Surrogate-model predictions for possibly hypothetical materials

ML-r2SCAN meta-GGA gives Mg2ThPd in Cmcm an interband ε2 (1.25 eV) of 36.0.

ML-r2SCAN meta-GGA gives Ru3CoAl4 in Pmmm an interband ε2 (1.25 eV) of 11.2.

ML-r2SCAN meta-GGA gives Hf3AuPt2Zn2Ta in Amm2 an interband ε2 (1.25 eV) of 26.1.

ML-r2SCAN meta-GGA gives Cu2Zn6Al in Fmmm an interband ε2 (1.25 eV) of 38.4.

ML-r2SCAN meta-GGA predicts that CaY2Cu4In2 in C2/m has an interband ε2 (1.25 eV) of 27.4.

ML-r2SCAN meta-GGA gives Y2ScCuAg2 in P21212 an interband ε2 (1.25 eV) of 27.1.

ML-r2SCAN meta-GGA predicts that Y10Al8Te3Pd14Au3 in Cmmm has an interband ε2 (1.25 eV) of 22.6.

ML-r2SCAN meta-GGA predicts that Ag4Au4Al in I4/mmm has an interband ε2 (1.25 eV) of 15.5.

ML-r²SCAN+rVV10 predicts that AuBiGa in C2 has an interband ε2 (1.25 eV) of 43.7.

ML-r2SCAN meta-GGA predicts that CaFe2In5 in Immm has an interband ε2 (1.25 eV) of 36.6.

ML-r2SCAN meta-GGA gives Sc4RuCd2 in R-3m an interband ε2 (1.25 eV) of 24.4.

ML-r2SCAN meta-GGA predicts that Te5CuSi3 in P63/mcm has an interband ε2 (1.25 eV) of 7.3.

ML-r2SCAN meta-GGA predicts that SrRhSi in P21/c has an interband ε2 (1.25 eV) of 21.0.

ML-r2SCAN meta-GGA gives TiOAgZn in P4mm an interband ε2 (1.25 eV) of 24.9.

ML-r2SCAN meta-GGA gives Se2Rh2Sb in Immm an interband ε2 (1.25 eV) of 21.0.

ML-r2SCAN meta-GGA predicts that YAgTc10 in Pmmm has an interband ε2 (1.25 eV) of 52.2.

ML-r2SCAN meta-GGA gives La4Y3Zn12Si2Ni19 in R3m an interband ε2 (1.25 eV) of 32.3.

ML-r2SCAN meta-GGA gives Sc3PdAuIn3 in P-6 an interband ε2 (1.25 eV) of 33.6.

ML-r2SCAN meta-GGA predicts that La2Pd3Zn4Al in P-4m2 has an interband ε2 (1.25 eV) of 27.4.

ML-r2SCAN meta-GGA predicts that Ni2AgSn in F-43m has an interband ε2 (1.25 eV) of 8.9.

ML-r2SCAN meta-GGA predicts that Sr2MgZn2 in C2/c has an interband ε2 (1.25 eV) of 24.2.

ML-r2SCAN meta-GGA gives Ca2Mn2Au in C2/m an interband ε2 (1.25 eV) of 24.1.

ML-r2SCAN meta-GGA predicts that La2Sc4GaSb2As in I4/m has an interband ε2 (1.25 eV) of 16.1.

ML-r2SCAN meta-GGA predicts that La2RuPt3Al4 in P-4m2 has an interband ε2 (1.25 eV) of 27.1.

ML-r2SCAN meta-GGA predicts that La3RuSn in Pnma has an interband ε2 (1.25 eV) of 24.0.

ML-r2SCAN meta-GGA gives Hf2AlSi3 in Amm2 an interband ε2 (1.25 eV) of 22.5.

ML-r2SCAN meta-GGA predicts that La3RuIr2 in P-3m1 has an interband ε2 (1.25 eV) of 34.2.

ML-r²SCAN+rVV10 predicts that LiSr3Cd in Cmcm has an interband ε2 (1.25 eV) of 13.8.

ML-r2SCAN meta-GGA predicts that Zr2Ni2Cu2InAl in P-4m2 has an interband ε2 (1.25 eV) of 30.3.

ML-r2SCAN meta-GGA gives Sc5Ni4Al in P4/m an interband ε2 (1.25 eV) of 14.9.

ML-r2SCAN meta-GGA gives Pr3V6Ga2Ni6As6 in C2/m an interband ε2 (1.25 eV) of 25.6.

ML-r2SCAN meta-GGA gives Zr4MgIr3 in I4/mmm an interband ε2 (1.25 eV) of 31.4.